# ML estimates for real and hypothetical materials (not simulated directly)

With ML-r2SCAN+rVV10 with HSE06 band edges, we obtain for P-3m1 MgO2H2(0001) on Pnna GeAsSe(001) a valence band step from GeAsSe to MgO2H2 of 0.19 eV.
With ML-r2SCAN, we obtain for an amorphous SiO2–HfO2 dielectric stack incorporating a layer of Gd–Hg–O with cation fractions of 75% Gd and 25% Hg (remark: a learned potential made the glass; this method failed a lab check; the HfO2 is largely crystalline) a Vth change of -0.687 V.
With ML-r2SCAN+rVV10, we obtain for 2L-CoI2 (remark: this method failed a lab check) a reversible work of separation per unit interface area of 0.217 J/m^2.
Calculations on glassy In38As27Se35 (at.%) with ML-r2SCAN+rVV10 (remark: a learned potential made the glass) yield a ρ of 5.73 g/cc.
With ML-r2SCAN, we obtain for the ZrO2/largely disordered ZnZr interface (remark: a learned potential made the glass; this method failed a lab check) a Φ_m,eff of 3.65 eV.
Calculations on the F-terminated diamond (110)/WSi2 interface with ML-r2SCAN with HSE06 band edges (remark: this method failed a lab check) yield an n-type Schottky barrier of 1.35 eV.
With ML-r2SCAN+rVV10 with HSE06 band edges, we obtain for α-silicon nitride-type Si3N4 (10−10) with a Mo (110) overlayer an n-type Schottky barrier of 3.63 eV.
Calculations on the InAlAs2 (110)/NbSi2 interface with ML-r2SCAN yield an interface energy per unit area of 1.51 J/m^2.